Learned estimates of DFT results for possibly hypothetical materials (not first-principles results).

Formula; Symmetry; Theory; Remark; Predicted bandgap [eV]
monoclinic TiMo3Se10; P2_1/c; ML-r2SCAN+rVV10; -; 0.24
orthorhombic HfNb2C3; Pmmn; ML-r2SCAN; -; 0.00
cubic K4YU3O12; Im-3m; ML-r2SCAN; -; 1.65
orthorhombic Na2La2Al6Sn3Pd4; Cmce; ML-r2SCAN; -; 0.00
cubic NiCa7; Fm-3m; ML-r2SCAN; -; 0.00
SrGdMo2N5; P4/mmm; ML-r2SCAN; -; 0.00
monoclinic Ca3Pd4Ge2; C2/m; ML-r2SCAN+rVV10; -; 0.00
monoclinic SrLi2SiTe2S2; C2; ML-r2SCAN+rVV10; -; 1.89
orthorhombic MgCu2Ag2F8; Pna2_1; ML-r2SCAN; -; 1.20
LaBiO2Cl2; P4mm; ML-PBEsol; -; 2.55
cubic Sc6Ag2CO; Fm-3m; ML-r2SCAN; -; 0.00
La2Ag3Sn8; Cc; ML-r2SCAN; -; 0.00
monoclinic Na2Sb2Te3O; C2; ML-r2SCAN+rVV10; -; 0.57
cubic Na8Ca3Y9Pd4; Fm-3m; ML-r2SCAN; -; 0.00
SiHSF; Pm; ML-r2SCAN+rVV10; -; 4.57
cubic Rb4AgAu3; Im-3m; ML-r2SCAN; -; 0.00
Ta2PdS6; C2/m; ML-r2SCAN+rVV10; -; 0.00
AgMgAlBr6; R3; ML-r2SCAN; -; 3.30
LiHf2H6; P-1; ML-r2SCAN; -; 0.00
Ba4Pt3Sb; Pmm2; ML-r2SCAN; -; 0.00
cubic Dy5In3O12; Fm-3m; ML-r2SCAN; 4f levels left out; 2.68
AlCoTeRh; P4/nmm; ML-r2SCAN; -; 0.00
rhombohedral Sc3Ti4N7; R3; ML-r2SCAN; -; 0.00
cubic Ca3Mg3Zn2Ga; Pm-3m; ML-r2SCAN; -; 0.00